Machine-learning estimates, not calculations

{"formula": "indium monophosphide", "case": "Lu–C defect pair (Lu_In–C_i)", "xc": "surrogate HSE06", "binding energy for neutral pair from neutral constituents (isolated defects minus complex) [eV]": 0.38}
{"formula": "carbon", "sg": "No. 227", "case": "Ge-vacancy complex (Ge_C–V_C)", "xc": "estimated HSE06", "remark": "shallow levels aren't counted", "(0/+1) CTL above the VBM [eV]": 0.3}
{"formula": "low quartz (silicon(IV) oxide)", "case": "S–Sr defect pair (S_O–Sr_Si)", "xc": "ML-HSE06", "remark": "shallow levels aren't counted", "(−2/−1) CTL above the VBM [eV]": 4.61}
{"formula": "monoclinic gallium sesquioxide", "case": "In–K defect pair (In_Ga–K_Ga)", "xc": "ML-predicted HSE06", "binding energy for (In_Ga-K_Ga)^{+2} formed from In_Ga^{0} + K_Ga^{+2} (isolated defects minus complex) [eV]": -0.03}
{"formula": "monoclinic zirconium(IV) oxide", "case": "N–O defect pair (N_O–O_i)", "xc": "ML-HSE06", "remark": "shallow levels aren't counted", "(+2/+3) CTL above the VBM [eV]": 1.77}
{"formula": "ferroelectric orthorhombic hafnium(IV) oxide", "case": "N–Mn defect pair (N_O–Mn_i)", "xc": "ML-HSE06", "binding energy for (N_O-Mn_i)^{0} formed from N_O^{-1} + Mn_i^{+1} (isolated defects minus complex) [eV]": 0.81}
{"formula": "cubic scandium sesquioxide", "case": "P–Mn defect pair (P_Sc–Mn_i)", "xc": "ML-estimated HSE06", "remark": "shallow levels aren't counted", "(+1/+3) CTL above the VBM [eV]": 3.28}
{"formula": "zinc monoxide", "case": "Mn–Zn defect pair (Mn_i–Zn_i)", "xc": "surrogate HSE06", "binding energy for n-type limit, EF = Ec (isolated defects minus complex) [eV]": 0.95}
{"formula": "ZrSiO4", "sg": "I41/amd", "case": "vacancy of O next to interstitial Fe", "xc": "ML-estimated HSE06", "remark": "shallow levels aren't counted", "(+4/+5) CTL above the VBM [eV]": 0.69}
{"formula": "hexagonal lanthanum sesquioxide", "sg": "No. 164", "case": "migration of the Zr interstitial, neutral charge state", "xc": "ML-predicted HSE06", "migration barrier [eV]": 1.36}
{"formula": "gallium monoarsenide", "case": "Be–Na defect pair (Be_Ga–Na_i)", "xc": "ML-estimated HSE06", "binding energy for neutral pair from neutral constituents (isolated defects minus complex) [eV]": 1.69}
{"formula": "gallium mononitride", "case": "Cl–Sb defect pair (Cl_N–Sb_Ga)", "xc": "ML-estimated HSE06", "binding energy for (Cl_N-Sb_Ga)^{0} formed from Cl_N^{0} + Sb_Ga^{+2} + 2 e⁻ (isolated defects minus complex) [eV]": 0.73}
{"formula": "α-Al2O3", "sg": "R-3c", "case": "Ca on Al's site next to P on Al's site", "xc": "ML-predicted HSE06", "binding energy for (Ca_Al-P_Al)^{-1} formed from Ca_Al^{-1} + P_Al^{0} (isolated defects minus complex) [eV]": 0.36}
{"formula": "4H-carborundum", "case": "N–Cl defect pair (N_C–Cl_i)", "xc": "surrogate HSE06", "binding energy for (N_C-Cl_i)^{0} formed from N_C^{+1} + Cl_i^{-1} (isolated defects minus complex) [eV]": 1.16}
{"formula": "elemental silicon", "case": "Cu–H defect pair (Cu_i–H_i)", "xc": "surrogate HSE06", "binding energy for (Cu_i-H_i)^{+2} formed from Cu_i^{+1} + H_i^{+1} (isolated defects minus complex) [eV]": -0.21}
{"formula": "indium gallium zinc oxide", "sg": "No. 10", "case": "Be–Ca defect pair (Be_In–Ca_In), ordered alloy phase", "xc": "ML-predicted HSE06", "binding energy for neutral pair from neutral constituents (isolated defects minus complex) [eV]": 0.85}
{"formula": "gallium monophosphide", "case": "Ag–Ni defect pair (Ag_Ga–Ni_i)", "xc": "ML-HSE06", "binding energy for (Ag_Ga-Ni_i)^{-1} formed from Ag_Ga^{-1} + Ni_i^{0} (isolated defects minus complex) [eV]": 0.85}
{"formula": "magnesium monoxide", "case": "migration of the Fe interstitial, 3+ charge state", "xc": "surrogate r2SCAN", "migration barrier [eV]": 0.86}
{"formula": "2H-moly disulfide", "sg": "No. 194", "case": "Cu–P defect pair (Cu_Mo–P_S)", "xc": "ML-HSE06", "remark": "shallow levels aren't counted", "(−1/0) CTL below the CBM [eV]": 1.23}
{"formula": "ordered Hf0.5Zr0.5O2", "sg": "No. 7", "case": "Li–O defect pair (Li_Hf–O_i), ordered alloy phase", "xc": "surrogate HSE06", "binding energy for (Li_Hf-O_i)^{-3} formed from Li_Hf^{-3} + O_i^{0} (isolated defects minus complex) [eV]": 0.81}
{"formula": "zinc monoselenide", "case": "Ta–C defect pair (Ta_Zn–C_i)", "xc": "ML-predicted HSE06", "binding energy for (Ta_Zn-C_i)^{+2} formed from Ta_Zn^{+1} + C_i^{+1} (isolated defects minus complex) [eV]": -0.11}
{"formula": "alpha-quartz germanium(IV) oxide", "case": "C–vacancy defect pair (C_O–V_O)", "xc": "estimated HSE06", "binding energy for (C_O-V_O)^{+4} formed from C_O^{+2} + V_O^{+2} (isolated defects minus complex) [eV]": -1.25}
{"formula": "2H-tungsten(IV) selenide", "case": "Fe–P defect pair (Fe_W–P_Se)", "xc": "ML-predicted HSE06", "binding energy for neutral pair from neutral constituents (isolated defects minus complex) [eV]": 0.18}
{"formula": "aluminium nitride", "case": "Li–vacancy defect pair (Li_Al–V_Al)", "xc": "ML-HSE06", "remark": "shallow levels aren't counted", "(−2/−1) CTL above the VBM [eV]": 2.27}
{"formula": "calcium difluoride", "sg": "No. 225", "case": "Cd–N defect pair (Cd_Ca–N_F)", "xc": "ML-estimated HSE06", "binding energy for (Cd_Ca-N_F)^{+4} formed from Cd_Ca^{+1} + N_F^{+3} (isolated defects minus complex) [eV]": -0.16}
{"formula": "Al", "sg": "Fm-3m", "case": "Ca migration by the vacancy mechanism, fcc, on Al's site, paired with a vacancy of Al", "xc": "surrogate r2SCAN", "migration barrier [eV]": 1.09}
{"formula": "cubic boron monoarsenide", "case": "I–Si defect pair (I_As–Si_B)", "xc": "ML-estimated HSE06", "binding energy for (I_As-Si_B)^{-1} formed from I_As^{0} + Si_B^{+1} + 2 e⁻ (isolated defects minus complex) [eV]": 0.32}
{"formula": "β-Si3N4", "sg": "P63/m", "case": "vacancy of Si next to interstitial K", "xc": "surrogate HSE06", "remark": "shallow levels aren't counted", "(−3/−2) CTL above the VBM [eV]": 2.65}
{"formula": "YOF", "sg": "R-3m", "case": "As migration by the interstitial mechanism, rhombohedral, charge +5", "xc": "ML-estimated HSE06", "migration barrier [eV]": 2.35}
{"formula": "zinc-blende Si0.5Ge0.5", "sg": "No. 216", "case": "B–Ni defect pair (B_Ge–Ni_i), ordered alloy phase", "xc": "estimated HSE06", "binding energy for (B_Ge-Ni_i)^{+1} formed from B_Ge^{-1} + Ni_i^{+1} + h⁺ (isolated defects minus complex) [eV]": 0.51}
{"formula": "bixbyite diindium trioxide", "sg": "No. 206", "case": "migration of the P interstitial, 1+ charge state", "xc": "surrogate HSE06", "migration barrier [eV]": 1.46}
{"formula": "diamond-cubic Ge", "sg": "Fd-3m", "case": "B on Ge's site next to interstitial Fe", "xc": "estimated HSE06", "binding energy for neutral pair from neutral constituents (isolated defects minus complex) [eV]": 0.94}